Si3P4 (P-43m), temp. 300 K / ML-r²SCAN+rVV10 / isotopically pure lattice thermal conductivity: 39 W m⁻¹ K⁻¹
K3IrSi4 (Pnma), temp. 300 K / ML-r²SCAN / isotopically pure lattice thermal conductivity: 0.8 W m⁻¹ K⁻¹
TiSi7C8 (F-43m), temperature: 300 / ML-r²SCAN+rVV10 / Tr(κL)/3 of the isotopically pure material at 300 K (BTE, r2SCAN functional): 212 W m⁻¹ K⁻¹
magnesium silicon diphosphide (Pna2_1), temperature: 300 / ML-r²SCAN / Tr(κL)/3 of the isotopically pure material at 300 K (BTE, r2SCAN functional): 23 W m⁻¹ K⁻¹
YBi2O4I (P4/mmm), temp. 300 K / ML-r²SCAN / isotopically pure lattice thermal conductivity: 6 W m⁻¹ K⁻¹
MgMnIn4S8 (R3m) / ML-r²SCAN / Tr(κL)/3 of the isotopically pure material at 300 K (BTE, r2SCAN functional): 5 W m⁻¹ K⁻¹
Ag2MnSiSe4 (Pc) / ML-r²SCAN / Tr(κL)/3 of the isotopically pure material at 300 K (BTE, r2SCAN functional): 0.4 W m⁻¹ K⁻¹
ThZnAsN (R-3m) / ML-r²SCAN / Tr(κL)/3 of the isotopically pure material at 300 K (BTE, r2SCAN functional): 8 W m⁻¹ K⁻¹